1. MgO (Fm-3m), neutral O vacancy, O-rich: ML-r²SCAN E_f 7.42 eV